Surrogate-model predictions

- 4H-SiC, nearest-neighbour pair of the Ti-on-C substitution and substitutional Bi on the Si site: ML-HSE06 defect-pair binding energy for Bi_Si(0) + Ti_C(0) → Bi_Si–Ti_C(0) 0.84 eV
- β-Ga2O3 (space group C2/m), first-neighbour pair formed by a single C atom replacing Ga and one Mn atom in place of a host Ga atom: surrogate HSE06 (remark: shallow levels aren't counted) energy of the +1/0 transition above the valence band top 2.34 eV